- amorphous B66C22N8Si4 at 2.797 g/cm³: ML-r2SCAN+rVV10 (remark: a learned potential made the glass) Young's modulus 423 GPa
- amorphous Co79Ta16B5 alloy (at.%): ML-DFT (r2SCAN) (remark: a learned potential made the glass; the modulus is about 15% above a fully relaxed glass's) Young's modulus 167 GPa
- a-B0.64Si0.36O0.84N0.56: ML-r2SCAN+rVV10 (remark: a learned potential made the glass) Young's modulus 78 GPa
- amorphous Mg64Ta33Nb3 oxide: ML-r2SCAN+rVV10 (remark: a learned potential made the glass) Young's modulus 117 GPa